Estimates, from a fitted model

# ML-estimated a lattice parameter [Å]; ML-estimated atomic volume [Å³]; ML-estimated modulus of compression [GPa]; ML-estimated melting point [K]
Fe₂Hf₀.₂Nb₀.₈ (space group P6₃/mmc) | 5.17, 13.38, 210, 1892
CaTi4Pd3S12 (space group Im-3) | 9.4, 18.18, 90, 1275
TbSrRh (space group P-62m) | 7.8, 27.3, 50, 1139
Sr₃Bi₂S₄F₄ (space group I4/mmm) | 3.94, 21.0, 59, 1275
W₁.₅Ga₃.₅Ta₂₄ (space group I-43m) | 7.6, 17.59, 210, 2320
Pd₃Ag₂Ge₃ (space group P4₂/nnm) | 6.8, 15.92, 120, 1034
LiTaCl₆ (space group R3) | 7.4, 24.2, 12, 600
Ni₄SrAs₁₂ (space group Im-3) | 8.9, 18.05, 100, 1160
ordered ScIn₀.₅Al₂.₅Pd (space group P4/mbm) | 7.7, 17.40, 100, 1449
K₀.₂₄₈Na₀.₇₄₄Lu₁.₀₉₆Gd₀.₀₃S₂ (space group R-3m) | 4.00, 22.6, 52, 1880
AlV₂P₃O₁₂ (space group P6₃/m) | 9.5, 11.84, 70, 1420
O7Pd2Y2 (space group Fd-3m) | 9.9, 11.71, 200, 1946
Ce5Ba3I (space group P63/mcm) | 9.7, 43.3, 17, 1091
LiCr₂P (space group Fm-3m) | 4.70, 12.20, 100, 1492
ZrSn₆P₆ (space group P6/mmm) | 6.28, 22.2, 64, 1036
Yb₇MgFe₄Ge₁₂ (space group P4/m) | 9.2, 18.74, 90, 1316
Na0.98Fe0.68Co0.32O2 (space group R-3m) | 3.18, 10.32, 140, 1482
GdPtP (space group P-6m2) | 4.14, 19.12, 120, 1976
MgAl7.94B0.06O13 (space group Fd-3m) | 7.5, 9.23, 220, 2029
NdSiPd₃ (space group Pm-3m) | 4.56, 17.18, 120, 1532
Zr₃V₂.₈As₀.₂O (space group Fd-3m) | 11.2, 16.00, 160, 1885
Gd₀.₅₄Y₀.₄₆VO₄ (space group I4₁/amd) | 7.2, 13.59, 130, 1966
SrIrSi₃O₉ (space group P-6c2) | 7.5, 12.78, 100, 1628
Ca₂V₇O₁₆ (space group R-3) | 8.4, 12.71, 49, 1647